Estimates, from a fitted model

Columns: ML-estimated out-of-plane lattice constant [nm]; ML-estimated ΔH_f [eV per atom]; ML-estimated nanoindentation hardness [GPa]
Ca4.88Ni9.12P7 (P-6) | 0.476, -0.90, 7.1
NbCo0.85Au0.15B (P-62m) | 0.398, -0.55, 18.1
BrCa2N (R-3m) | 2.28, -1.66, 3.86
Bi2Se3Tb (P-3m1) | 1.61, -0.93, 1.27
ClHg2LiO2 (P6222) | 0.85, -1.01, 1.24
Na6P4Sn3S16 (R3m) | 1.24, -0.76, 1.21
Mo2NaO8Pr (I41/a) | 1.25, -2.52, 3.90
Yb2Ge10Ru3 (P4/mbm) | 0.57, -0.41, 5.6
Br2CIn2 (P-3m1) | 1.13, -0.33, 1.40
NaScSi (P4/nmm) | 0.80, -0.49, 3.47
SmSrSi4N7 (P63mc) | 0.90, -1.46, 17.0
CsFe1.8Pd0.2As2 (I4/mmm) | 1.50, -0.41, 3.55
SrAl0.27Ga0.73Ge (P6/mmm) | 0.57, -0.55, 3.36
BaCuPb (P-62c) | 0.98, -0.36, 2.00
CLi2O6W (R3) | 1.41, -2.10, 3.51
V5Si1.2Ge1.8 (P63/mcm) | 0.51, -0.51, 9.8
C2CaCuS6 (R-3) | 1.92, -0.54, 1.99
Pt2Rh (P63/mmc) | 0.67, 0.01, 0.88
N0.0474Mo0.9006In0.954Si1.098 (P6222) | 1.13, -0.20, 6.1
Mn8I3O10 (I4/mmm) | 1.13, -1.63, 4.35
Ti4.92Si2.768Ge0.0156Al0.2964 (P63/mcm) | 0.54, -0.76, 12.8
NiAg3N6Ge6 (P-31m) | 0.93, 0.07, 7.7
BrFFe3O6Zn (P63/mmc) | 1.24, -1.58, 5.1
YbRh1.8Ni0.2Si2 (I4/mmm) | 0.99, -1.03, 8.6
Cs3Ho2I9 (P63/mmc) | 1.46, -1.72, 0.64
MgH10C4 (I41md) | 0.75, -0.14, 1.51
CaLiP (P63/mmc) | 0.75, -1.18, 4.32
O6PbTa2 (R3m) | 1.16, -2.70, 6.8
F4MnNa2 (P4/ncc) | 0.86, -2.99, 1.61
Al2Fe4NiP (I4/mcm) | 0.87, -0.39, 7.0
Mn3Nb2O3S4 (P63) | 1.02, -1.68, 4.24
Zr5Cu0.9339Ni0.0191Sn3 (P63/mcm) | 0.55, -0.66, 4.97